{"formula": "Hg in Pt at 400 K", "xc": "ML-DFT (r2SCAN)", "free energy of segregation to grain boundaries [eV]": -0.38}
{"formula": "Bi solute in hcp Co at 550 K", "xc": "ML-DFT (r2SCAN)", "free energy of segregation to grain boundaries [eV]": -0.96}
{"formula": "I in Cu at 850 K", "xc": "ML-DFT (r2SCAN)", "free energy of segregation to grain boundaries [eV]": -1.26}
{"formula": "rhodium in copper at 650 K", "xc": "ML-DFT (r2SCAN)", "free energy of segregation to grain boundaries [eV]": -0.13}
{"formula": "palladium in tantalum at 750 K", "xc": "ML-DFT (r2SCAN)", "free energy of segregation to grain boundaries [eV]": -0.52}
{"formula": "rhenium in copper at 450 K", "xc": "ML-DFT (r2SCAN)", "free energy of segregation to grain boundaries [eV]": -0.27}
{"formula": "iron in molybdenum at 600 K", "xc": "ML-DFT (r2SCAN)", "free energy of segregation to grain boundaries [eV]": -0.63}
{"formula": "titanium in cobalt at 750 K", "xc": "ML-DFT (r2SCAN)", "free energy of segregation to grain boundaries [eV]": -0.35}
{"formula": "thallium in platinum at 800 K", "xc": "ML-DFT (r2SCAN)", "free energy of segregation to grain boundaries [eV]": -0.42}
{"formula": "I in Ni at 400 K", "xc": "ML-DFT (r2SCAN)", "free energy of segregation to grain boundaries [eV]": -1.35}
{"formula": "mercury in nickel at 850 K", "xc": "ML-DFT (r2SCAN)", "free energy of segregation to grain boundaries [eV]": -0.78}
{"formula": "Pd in Rh at 550 K", "xc": "ML-DFT (r2SCAN)", "free energy of segregation to grain boundaries [eV]": -0.24}
{"formula": "vanadium in rhodium at 850 K", "xc": "ML-DFT (r2SCAN)", "free energy of segregation to grain boundaries [eV]": -0.12}
{"formula": "iodine in gold at 550 K", "xc": "ML-DFT (r2SCAN)", "free energy of segregation to grain boundaries [eV]": -0.71}
{"formula": "niobium in palladium at 650 K", "xc": "ML-DFT (r2SCAN)", "free energy of segregation to grain boundaries [eV]": -0.09}
{"formula": "oxygen in copper at 750 K", "xc": "ML-DFT (r2SCAN)", "free energy of segregation to grain boundaries [eV]": -0.81}
{"formula": "magnesium in titanium at 650 K", "xc": "ML-DFT (r2SCAN)", "free energy of segregation to grain boundaries [eV]": -0.17}
{"formula": "zinc in ruthenium at 700 K", "xc": "ML-DFT (r2SCAN)", "free energy of segregation to grain boundaries [eV]": -0.47}
{"formula": "N in Ir at 650 K", "xc": "ML-DFT (r2SCAN)", "free energy of segregation to grain boundaries [eV]": -1.15}
{"formula": "arsenic in aluminum at 800 K", "xc": "ML-DFT (r2SCAN)", "free energy of segregation to grain boundaries [eV]": -0.46}
{"formula": "iridium in aluminum at 500 K", "xc": "ML-DFT (r2SCAN)", "free energy of segregation to grain boundaries [eV]": -0.63}
{"formula": "sulfur in cobalt at 800 K", "xc": "ML-DFT (r2SCAN)", "free energy of segregation to grain boundaries [eV]": -1.02}
{"formula": "Br in Ru at 900 K", "xc": "ML-DFT (r2SCAN)", "free energy of segregation to grain boundaries [eV]": -1.53}
{"formula": "zirconium in tantalum at 750 K", "xc": "ML-DFT (r2SCAN)", "free energy of segregation to grain boundaries [eV]": -0.52}
{"formula": "zirconium in titanium at 450 K", "xc": "ML-DFT (r2SCAN)", "free energy of segregation to grain boundaries [eV]": -0.17}
{"formula": "iodine in silver at 600 K", "xc": "ML-DFT (r2SCAN)", "free energy of segregation to grain boundaries [eV]": -0.63}
{"formula": "lanthanum in tungsten at 550 K", "xc": "ML-DFT (r2SCAN)", "free energy of segregation to grain boundaries [eV]": -2.70}
{"formula": "hafnium in copper at 700 K", "xc": "ML-DFT (r2SCAN)", "free energy of segregation to grain boundaries [eV]": -0.84}
{"formula": "barium in platinum at 700 K", "xc": "ML-DFT (r2SCAN)", "free energy of segregation to grain boundaries [eV]": -1.94}
{"formula": "selenium in aluminum at 650 K", "xc": "ML-DFT (r2SCAN)", "free energy of segregation to grain boundaries [eV]": -0.89}
{"formula": "Ir in Ni at 700 K", "xc": "ML-DFT (r2SCAN)", "free energy of segregation to grain boundaries [eV]": -0.21}
{"formula": "fluorine in aluminum at 500 K", "xc": "ML-DFT (r2SCAN)", "free energy of segregation to grain boundaries [eV]": -0.77}